A fitted model's guesses for real and hypothetical materials (not calculations).

ML-r2SCAN+rVV10 with HSE06 band edges run on F-43m ZnSe(110) on P-3m1 BaHg2Sb2(0001) finished: valence-band offset (ZnSe minus BaHg2Sb2) = -1.43 eV
ML-r2SCAN+rVV10 with HSE06 band edges run on CdSe(10-10) [P6_3mc] covered by KLaO2(0001) [R-3m] finished: valence-band offset (KLaO2 minus CdSe) = 1.29 eV
ML-r2SCAN+rVV10 with HSE06 band edges run on P212121 KAs(001) on P42/mnm TiO2(110) finished: valence-band offset (KAs minus TiO2) = 2.87 eV
ML-r2SCAN+rVV10 with HSE06 band edges run on B6O(01-12) [R-3m] covered by InOF(100) [Fddd] finished: valence-band offset (InOF minus B6O) = -2.47 eV
ML-r2SCAN+rVV10 with HSE06 band edges run on Ga2Se3(010) [Cc] covered by HfO2(210) [Pca2_1] finished: valence-band offset (HfO2 minus Ga2Se3) = -2.79 eV
ML-r2SCAN+rVV10 with HSE06 band edges run on R3m MoS2(0001) on P63/mmc GaS(0001), fit 2 finished: valence-band offset (MoS2 minus GaS) = 0.44 eV
ML-r2SCAN+rVV10 with HSE06 band edges run on BaZrO3(100) [Pm-3m] covered by Sm2O2S(0001) [P-3m1] (remark: 4f levels left out) finished: valence-band offset (Sm2O2S minus BaZrO3) = 0.96 eV
ML-r2SCAN+rVV10 with HSE06 band edges run on Pnma SrV2O6(100) on P-3m1 Ge2As2Te5(0001) finished: valence-band offset (SrV2O6 minus Ge2As2Te5) = -3.82 eV
ML-r2SCAN+rVV10 with HSE06 band edges run on InBr(110) [Cmcm] covered by HfSe2(0001) [P-3m1] finished: valence-band offset (HfSe2 minus InBr) = -0.86 eV
ML-r2SCAN+rVV10 with HSE06 band edges run on Fm-3m LiI(110) on R-3m Ca2AsI(10-14) finished: valence-band offset (LiI minus Ca2AsI) = -1.73 eV
ML-r2SCAN+rVV10 with HSE06 band edges run on Sr2TiO4(001) [I4/mmm] covered by LaOBr(001) [P4/nmm] finished: valence-band offset (LaOBr minus Sr2TiO4) = -2.80 eV
ML-r2SCAN+rVV10 with HSE06 band edges run on BiOCl(001) [P4/nmm] covered by AlGaN2(100) [Pmc2_1] [wurtzite (11-20)] finished: valence-band offset (AlGaN2 minus BiOCl) = 1.91 eV
ML-r2SCAN+rVV10 with HSE06 band edges run on In6WO12(0001) [R-3] covered by LiBr(110) [Fm-3m] finished: valence-band offset (LiBr minus In6WO12) = 1.10 eV
ML-r2SCAN+rVV10 with HSE06 band edges run on WSe2(0001) [P6_3/mmc] covered by PbTe(110) [Fm-3m], lattice match 2 finished: valence-band offset (PbTe minus WSe2) = 0.29 eV
ML-r2SCAN+rVV10 with HSE06 band edges run on Fd-3m Ge(110) on F-43m LuNiSb(110) finished: valence-band offset (Ge minus LuNiSb) = 0.08 eV
ML-r2SCAN+rVV10 with HSE06 band edges run on GeAsSe(001) [Pnna] covered by CaF2(111) [Fm-3m] finished: valence-band offset (CaF2 minus GeAsSe) = -3.53 eV